{"compound": "CoAl(110) on K-ended KMgF3(001) (cubic perovskite structure)", "method": "ML-r2SCAN+rVV10", "remark": "this method failed a lab check", "work of separation [J/m²]": 0.27}
{"compound": "La(001) on KCl(001) (rock salt structure)", "method": "ML-r2SCAN+rVV10", "remark": "this method failed a lab check", "work of separation [J/m²]": 0.37}
{"compound": "Pd(001) bonded to LiNbO3(11−20)", "method": "ML-r2SCAN+rVV10", "remark": "this method failed a lab check", "work of separation [J/m²]": 1.13}
{"compound": "Ni(001) bonded to MgAl2O4(001)", "method": "ML-r2SCAN+rVV10", "remark": "this method failed a lab check", "work of separation [J/m²]": 1.16}
{"compound": "Bi(0001) bonded to BaO(001)", "method": "ML-r2SCAN+rVV10", "remark": "this method failed a lab check", "work of separation [J/m²]": 0.40}
{"compound": "Ir(111) bonded to CoSi(110)", "method": "ML-r2SCAN+rVV10", "remark": "this method failed a lab check", "work of separation [J/m²]": 4.12}
{"compound": "CoAl(110) bonded to SrHfO3(001)", "method": "ML-r2SCAN+rVV10", "remark": "this method failed a lab check", "work of separation [J/m²]": 1.53}
{"compound": "Ba(110) bonded to InTaO4(−111)", "method": "ML-r2SCAN+rVV10", "remark": "this method failed a lab check", "work of separation [J/m²]": 1.90}
{"compound": "Tl(0001) bonded to LiYF4(101)", "method": "ML-r2SCAN+rVV10", "remark": "this method failed a lab check", "work of separation [J/m²]": 0.28}
{"compound": "Ir(001) on N-ended Ta2N(11−21) (ε-Fe2N structure)", "method": "ML-r2SCAN+rVV10", "remark": "this method failed a lab check", "work of separation [J/m²]": 3.97}
{"compound": "Al3Sc(111) bonded to La2SiO5(100)", "method": "ML-r2SCAN+rVV10", "remark": "this method failed a lab check", "work of separation [J/m²]": 1.05}
{"compound": "Pb(001) bonded to ZnWO4(010)", "method": "ML-r2SCAN+rVV10", "remark": "this method failed a lab check", "work of separation [J/m²]": 0.39}
{"compound": "Zr(0001) bonded to Nb-terminated Nb2AlC(0001)", "method": "ML-r2SCAN+rVV10", "remark": "this method failed a lab check", "work of separation [J/m²]": 4.27}
{"compound": "Os(0001) on Al-ended Nb2AlC(0001) (211 MAX structure)", "method": "ML-r2SCAN+rVV10", "remark": "this method failed a lab check", "work of separation [J/m²]": 4.86}
{"compound": "K(110) bonded to CaMoO4(112)", "method": "ML-r2SCAN+rVV10", "remark": "this method failed a lab check", "work of separation [J/m²]": 0.71}
{"compound": "Re(0001) on B-ended TiB2(0001) (aluminium diboride structure)", "method": "ML-r2SCAN+rVV10", "remark": "this method failed a lab check", "work of separation [J/m²]": 5.60}
{"compound": "Sc(0001) bonded to ZrSiO4(100)", "method": "ML-r2SCAN+rVV10", "remark": "this method failed a lab check", "work of separation [J/m²]": 1.82}
{"compound": "TiN(001) bonded to MoB2(01−12)", "method": "ML-r2SCAN+rVV10", "remark": "this method failed a lab check", "work of separation [J/m²]": 2.34}
{"compound": "CuZn(110) bonded to KCl(110)", "method": "ML-r2SCAN+rVV10", "remark": "this method failed a lab check", "work of separation [J/m²]": 0.35}
{"compound": "Nb(110) bonded to TaN-terminated ε-TaN-structured TaN(11−21)", "method": "ML-r2SCAN+rVV10", "remark": "this method failed a lab check", "work of separation [J/m²]": 3.78}
{"compound": "AgMg(110) on RuO2(110) (rutile structure)", "method": "ML-r2SCAN+rVV10", "remark": "this method failed a lab check", "work of separation [J/m²]": 2.56}
{"compound": "CuAu(101) bonded to KTaO3(110)", "method": "ML-r2SCAN+rVV10", "remark": "this method failed a lab check", "work of separation [J/m²]": 0.71}
{"compound": "Cu(111) on LaGaO3(010) (orthorhombic perovskite structure)", "method": "ML-r2SCAN+rVV10", "remark": "this method failed a lab check", "work of separation [J/m²]": 1.93}
{"compound": "Be(0001) bonded to NbN(001)", "method": "ML-r2SCAN+rVV10", "remark": "this method failed a lab check", "work of separation [J/m²]": 2.13}
{"compound": "K(110) on Ta2O5(100) (B-type pentoxide structure)", "method": "ML-r2SCAN+rVV10", "remark": "this method failed a lab check", "work of separation [J/m²]": 0.80}
{"compound": "Ir(111) bonded to B-terminated ReB2(0001)", "method": "ML-r2SCAN+rVV10", "remark": "this method failed a lab check", "work of separation [J/m²]": 3.54}
{"compound": "Tl(0001) bonded to NbB(010)", "method": "ML-r2SCAN+rVV10", "remark": "this method failed a lab check", "work of separation [J/m²]": 2.22}
{"compound": "Zn(0001) on WB(112) (α-MoB structure)", "method": "ML-r2SCAN+rVV10", "remark": "this method failed a lab check", "work of separation [J/m²]": 2.05}
{"compound": "Cr(110) bonded to rutile-structured GeO2(101)", "method": "ML-r2SCAN+rVV10", "remark": "this method failed a lab check", "work of separation [J/m²]": 3.24}
{"compound": "Re(0001) bonded to Mg-terminated KMgF3(001)", "method": "ML-r2SCAN+rVV10", "remark": "this method failed a lab check", "work of separation [J/m²]": 0.55}
{"compound": "Tl(0001) bonded to B-terminated MoB2(0001)", "method": "ML-r2SCAN+rVV10", "remark": "this method failed a lab check", "work of separation [J/m²]": 1.52}
{"compound": "Pt(111) bonded to TaC(001)", "method": "ML-r2SCAN+rVV10", "remark": "this method failed a lab check", "work of separation [J/m²]": 3.51}